# Values estimated by a neural network (not simulated directly)

ML-r2SCAN+rVV10 run on amorphous Si0.68Zr0.32O1.04N0.64 (remark: a learned potential made the glass) finished: formation energy = -2.37 eV per atom
ML-r2SCAN+rVV10 run on amorphous In37Ge32Zn16As15 oxide (remark: a learned potential made the glass) finished: formation energy = -1.74 eV per atom
ML-DFT (r2SCAN) run on amorphous W68Y17Co15 (remark: a learned potential made the glass) finished: formation energy = 0.40 eV per atom
ML-r2SCAN+rVV10 run on amorphous Se80Si8Sb7Ge5 (remark: a learned potential made the glass) finished: formation energy = -0.11 eV per atom
ML-r2SCAN+rVV10 run on amorphous Si0.86Y0.14O0.29N1.09 (remark: a learned potential made the glass) finished: formation energy = -1.55 eV per atom
ML-r2SCAN+rVV10 run on amorphous K2O-doped SiO2 (8.1 mol% K2O) (remark: a learned potential made the glass) finished: formation energy = -2.93 eV per atom
ML-r2SCAN+rVV10 run on amorphous C95N4Al1 (3.354 g/cc) (remark: a learned potential made the glass) finished: formation energy = 0.56 eV per atom
ML-DFT (r2SCAN) run on amorphous B64Nb22Si14 (remark: a learned potential made the glass) finished: formation energy = -0.13 eV per atom
ML-r2SCAN+rVV10 run on amorphous B0.21C0.36N0.13H0.3 (2.820 g/cc) (remark: a learned potential made the glass) finished: formation energy = 0.14 eV per atom
ML-r2SCAN+rVV10 run on amorphous Si46Co33Hf21 oxynitride with 26% N (remark: a learned potential made the glass) finished: formation energy = -2.34 eV per atom
ML-DFT (r2SCAN) run on amorphous Ni65Hf26La9 (remark: a learned potential made the glass) finished: formation energy = -0.32 eV per atom
ML-r2SCAN+rVV10 run on amorphous Ta2O5-HfO2-Lu2O3 (34.7 mol% HfO2 and 10.7 mol% Lu2O3, balance Ta2O5) (remark: a learned potential made the glass) finished: formation energy = -3.26 eV per atom
ML-DFT (r2SCAN) run on amorphous N46Mg28Ti26 (remark: a learned potential made the glass) finished: formation energy = -1.34 eV per atom
ML-r2SCAN+rVV10 run on amorphous Al0.57Hf0.43O0.91N0.54 (remark: a learned potential made the glass) finished: formation energy = -2.67 eV per atom
ML-r2SCAN+rVV10 run on amorphous Ge54Te24Sb22 (remark: a learned potential made the glass) finished: formation energy = 0.12 eV per atom
ML-r2SCAN+rVV10 run on amorphous Hf75Y25 oxide (remark: a learned potential made the glass) finished: formation energy = -3.77 eV per atom
ML-r2SCAN+rVV10 run on amorphous Si0.5C0.12H0.38 (2.007 g/cc) (remark: a learned potential made the glass) finished: formation energy = 0.13 eV per atom
ML-r2SCAN+rVV10 run on amorphous Ta48Ti30La22 oxide (remark: a learned potential made the glass) finished: formation energy = -3.30 eV per atom
ML-r2SCAN+rVV10 run on amorphous La0.81B0.19O1.5 (remark: a learned potential made the glass) finished: formation energy = -3.55 eV per atom
ML-DFT (r2SCAN) run on amorphous Te61Bi22Hf17 (remark: a learned potential made the glass) finished: formation energy = -0.36 eV per atom
ML-r2SCAN+rVV10 run on amorphous ZrO2-Ta2O5-HfO2 (21.2 mol% Ta2O5 and 15.8 mol% HfO2, balance ZrO2) (remark: a learned potential made the glass) finished: formation energy = -3.43 eV per atom
ML-r2SCAN+rVV10 run on amorphous Hf0.65Al0.19Mg0.16O0.7N0.7 (remark: a learned potential made the glass) finished: formation energy = -2.51 eV per atom
ML-DFT (r2SCAN) run on amorphous Fe73B20Nb7 (remark: a learned potential made the glass) finished: formation energy = 0.03 eV per atom
ML-r2SCAN+rVV10 run on amorphous CaO/Al2O3-doped SiO2 (12 mol% CaO and 8.7 mol% Al2O3) (remark: a learned potential made the glass) finished: formation energy = -3.05 eV per atom
ML-r2SCAN+rVV10 run on amorphous As31Mg23Te46 (remark: a learned potential made the glass) finished: formation energy = -0.28 eV per atom
ML-r2SCAN+rVV10 run on amorphous La76Ta24 oxide (remark: a learned potential made the glass) finished: formation energy = -3.61 eV per atom
ML-r2SCAN+rVV10 run on amorphous Zr55B45 at 2.167 g/cm³ (remark: a learned potential made the glass) finished: formation energy = -0.30 eV per atom
ML-r2SCAN+rVV10 run on amorphous Ga46Zr37Ti17 oxide (remark: a learned potential made the glass) finished: formation energy = -2.92 eV per atom
ML-r2SCAN+rVV10 run on amorphous Sb79Si14Zn7 oxide (remark: a learned potential made the glass) finished: formation energy = -1.64 eV per atom
ML-DFT (r2SCAN) run on amorphous Ni71Zr13P11B5 (remark: a learned potential made the glass) finished: formation energy = -0.37 eV per atom
ML-r2SCAN+rVV10 run on amorphous Ti82Zr12Sn6 oxide (remark: a learned potential made the glass) finished: formation energy = -3.27 eV per atom
ML-r2SCAN+rVV10 run on amorphous Se70Hf18Zn12 (remark: a learned potential made the glass) finished: formation energy = -0.82 eV per atom